orthorhombic La2Ba2O7 [Imma]
functional: ML-DFT-r2SCAN
remark: without LO-TO splitting
highest-frequency Γ mode without LO–TO splitting: 894 cm⁻¹

KTmO2 [P21/m, #11], Fe incorporated on the Tm sublattice
functional: ML-r2SCAN with HSE06 band edges
remark: further charges may be stable; 4f levels left out
trap level E_t − E_v (1-/0): 3.41 eV

monoclinic UNaP3O11 [P2_1/c], U_Na + Na_U antisite pair, charge: 0
functional: ML-DFT-r2SCAN
swap energy ΔE_swap for two nearby atoms: 3.99 eV

monoclinic Pd2Zn9Y3Ca [Pm]
functional: ML-DFT-r2SCAN
G: 30.6 GPa

Cu2MgMnS4 [R-3m]
functional: ML-DFT-HSE06
estimated VBM–CBM gap: 0.00 eV

Tl2SnO3 [Pnma]
functional: ML-DFT-r2SCAN
estimated VBM–CBM gap: 1.39 eV

orthorhombic NaF2 [Pnnm]
functional: ML-r2SCAN and r2SCAN+rVV10
ε_s: 4.92

TaC(100)/ML Bi2Te3 junction
functional: ML-r2SCAN+rVV10
work of adhesion W_adh for rigid separation: 0.67 J m-2

Ni2B on β-Ga2O3(-201)
functional: ML-r2SCAN with HSE06 band edges
remark: this method failed a lab check
Schottky barrier to the conduction band: 0.12 eV

ScPd2Ga on Si(001)
functional: ML-r2SCAN with HSE06 band edges
remark: this method failed a lab check
Schottky barrier to the conduction band: 0.34 eV

Zr5Ge3 on InGaAs2(001)
functional: ML-r2SCAN with HSE06 band edges
remark: this method failed a lab check
Schottky barrier to the conduction band: -0.07 eV

Al(111)/NaCl(001) interface
functional: ML-r2SCAN+rVV10
remark: this method failed a lab check
ideal work of separation: 0.23 J m-2

monoclinic ZnAgBa2N [P2_1/m], (110) surface plane
functional: ML-DFT-r2SCAN
specific surface energy: 0.44 J m-2

orthorhombic Ce2Sr2K6TeF23 [Fdd2]
functional: ML-DFT-r2SCAN
remark: without LO-TO splitting
highest-frequency Γ mode without LO–TO splitting: 534 cm⁻¹

BaZnS2 [P-4m2], interstitial S
functional: ML-r2SCAN with HSE06 band edges
remark: further charges may be stable
trap level E_t − E_v (0/1+): 0.42 eV

LaScO3/K0.5Na0.5Ta0.25Nb0.75O3 grown on LSAT(001)
functional: an ML model of a dielectric-dependent hybrid + spin-orbit coupling
remark: this method failed a lab check
conduction-band offset (K0.5Na0.5Ta0.25Nb0.75O3 minus LaScO3): -3.14 eV

amorphous Sm0.8Si0.2O1.6/GaN heterojunction
functional: ML-r2SCAN with hybrid band edges
remark: a learned potential made the glass; this method failed a lab check; 4f levels left out
conduction-band offset (Sm0.8Si0.2O1.6 minus GaN): 1.88 eV

Rh(111) on WSi-ended W5Si3(110) (W5Si3 structure)
functional: ML-r2SCAN+rVV10
remark: this method failed a lab check
ideal work of separation: 5.46 J m-2

Ca3Ga2Si6S18 [C2/m]
functional: ML-DFT-HSE06
estimated VBM–CBM gap: 3.65 eV

AgScS2O8 [P4/ncc]
functional: ML-DFT-HSE06
clamped-ion dielectric permittivity ε(∞): 3.00

BaMo2O6 [P-1], (011) surface
functional: ML-DFT-r2SCAN
specific surface energy: 0.56 J m-2

La2Sn2O7(100)/rhombohedral Ga2O3(01-12) interface
functional: ML-r2SCAN+rVV10
remark: this method failed a lab check
ideal work of separation: 1.74 J m-2

Ta2AlC(0001) deposited on HfS2(0001)
functional: ML-r2SCAN+rVV10 with HSE06 band edges
remark: this method failed a lab check
Schottky barrier to the conduction band: 0.22 eV

hexagonal Th2AsSe [P6_3/mmc]
functional: ML-DFT-r2SCAN
direction-averaged coefficient of linear thermal expansion (CLTE) at 300 K: 8.7 10⁻⁶/K